Estimates for ideal, clean interfaces

Q: What does ML-predicted r2SCAN+rVV10 give for Ag(111)/MoSi2(101) (remark: this method has passed no lab check, and failed one on pairs that react)?
A: The W_sep is 2.32 J/m².

Q: What does ML-predicted r2SCAN+rVV10 give for Fm-3m DyH2(111) on P63/mmc Ta4AlC3(0001)?
A: The W_sep is 2.51 J/m².

Q: What does ML-predicted r2SCAN+rVV10 give for Sb(0001) on RhSi(001) (FeSi structure) (remark: this method has passed no lab check, and failed one on pairs that react)?
A: The W_sep is 1.19 J/m².

Q: What does ML-predicted r2SCAN+rVV10 give for HfTe3(001) [P2_1/m] grown on CaNb2O4(100) [Pbcm] (remark: this method failed a lab check: work of separation)?
A: The W_sep is 1.18 J/m².